A fitted model's guesses (not calculations)

We ran ML-r²SCAN on Y6Ni6P17 (I-43m, no. 217) and found that its hydrostatic bulk modulus is 116 GPa.

We ran ML-r²SCAN on Co2Ge12Pd10Pt5 (Cm, no. 8) and found that its hydrostatic bulk modulus is 155 GPa.

When Sc3Nb6Al2V9Si15 (I4cm, no. 108) is calculated with ML-r²SCAN, the hydrostatic bulk modulus is 172 GPa.

We ran ML-r²SCAN on Mg5OS4 (P3m1, no. 156) and found that its hydrostatic bulk modulus is 70 GPa.

We ran ML-r²SCAN on Na3Y(SmO3)2 (P21/c, no. 14) and found that its hydrostatic bulk modulus is 84 GPa.

We ran ML-r²SCAN on SrPbF6 (Fm-3m, no. 225) and found that its hydrostatic bulk modulus is 50 GPa.

When ScPdZn2 (Pmmn) is calculated with ML-r²SCAN, the hydrostatic bulk modulus is 111 GPa.

When TiNbTe4 (P2/m, no. 10) is calculated with ML-r²SCAN, the hydrostatic bulk modulus is 29 GPa.

We ran ML-r²SCAN on Mg12Mn2Ga6Ge3P4Pd6 (Pmc21, no. 26) and found that its hydrostatic bulk modulus is 83 GPa.

When Tb3HfO7 (Amm2) is calculated with ML-r²SCAN, the hydrostatic bulk modulus is 150 GPa.

We ran ML-r²SCAN on BaSrCu4Si2 (P-6m2, no. 187) and found that its hydrostatic bulk modulus is 61 GPa.

When MgIr2Sn2 (P-3m1, no. 164) is calculated with ML-r²SCAN, the hydrostatic bulk modulus is 143 GPa.

When Lu2Rh3Ge (R-3m, no. 166) is calculated with ML-r²SCAN, the hydrostatic bulk modulus is 161 GPa.

When Ir2Rh3Co3 (Pm, no. 6) is calculated with ML-r²SCAN, the hydrostatic bulk modulus is 265 GPa.

We ran ML-r²SCAN on RhV (P4/mmm) and found that its hydrostatic bulk modulus is 240 GPa.

When BaLa6Mn2 (C2/m, no. 12) is calculated with ML-r²SCAN, the hydrostatic bulk modulus is 20 GPa.

When Ag4AlSb (F-43m) is calculated with ML-r²SCAN, the hydrostatic bulk modulus is 88 GPa.

We ran ML-r²SCAN on Sc2ZrO4 (Cmcm) and found that its hydrostatic bulk modulus is 203 GPa.

We ran ML-r²SCAN on YPdZn (Pnma) and found that its hydrostatic bulk modulus is 95 GPa.

We ran ML-r2SCAN+rVV10 on Ca8Y12Au5Se10 (F222, no. 22) and found that its hydrostatic bulk modulus is 62 GPa.

When AuLaAs (P213, no. 198) is calculated with ML-r2SCAN+rVV10, the hydrostatic bulk modulus is 83 GPa.

When Ba3Hf4Ta4O21 (Cmcm, no. 63) is calculated with ML-r²SCAN, the hydrostatic bulk modulus is 154 GPa.

When Na2MgSiTe4 (I-42m, no. 121) is calculated with ML-r2SCAN+rVV10, the hydrostatic bulk modulus is 24 GPa.

We ran ML-r²SCAN on Ca2FeNi5Sn (R3m, no. 160) and found that its hydrostatic bulk modulus is 103 GPa.